| Compound | Space group | System | Method | Remark | Result |
|---|---|---|---|---|---|
| B16 Cd1 H14 N6 | P-1 | - | ML-HSE06 | - | predicted Eg 4.1 eV |
| NpWO6 | P4 | - | ML-r²SCAN+U, with HSE06's ε∞ | - | static dielectric constant ε0 41 |
| amorphous Fe72B15Sn13 | - | - | ML-r2SCAN | a learned potential made the glass | density ρ 7.6 g/cc |
| ThS (thorium sulfide) | P-6m2 | - | ML-r²SCAN, quasi-harmonic to first order | - | αV/3 at 300 K (r2SCAN) 8 10⁻⁶/K |
| Hf5S8 (hafnium sulfide) | C2/m | (2 0 1)-oriented surface | ML-r2SCAN | - | E_ads(O) from r2SCAN -1.2 eV |
| NbF5 | P212121 | - | ML-r²SCAN+rVV10 | without LO-TO splitting | highest optical phonon frequency at Γ 783 cm⁻¹ |
| SrMnWO6 (strontium manganese tungsten oxide) | P2/c | - | ML-r²SCAN+U | - | shear modulus 50 GPa |
| amorphous tantalum strontium oxynitride (Sr/(Ta+Sr) = 0.43, N/(N+O) = 0.07) | - | - | an ML model of a learned potential | - | density ρ 6.0 g/cc |
| largely disordered Sr3Al/ZrO2 | - | - | ML-r2SCAN | a learned potential made the glass; this method failed a lab check | WF_eff 3.5 eV |
| MgV2O6 (magnesium vanadium oxide) | C2/c | (1 0 -1)-oriented surface | ML-r2SCAN | - | E_surf 0.6 J m⁻² |
| FeSO4·2H2O | Pccn | neutral vacancy on the O sublattice, O-rich | ML-r²SCAN+U | - | E_f 3.0 eV |
| Bi3Mn2O7 (bismuth manganese oxide) | Cm | - | ML-HSE06 | - | predicted Eg 1.5 eV |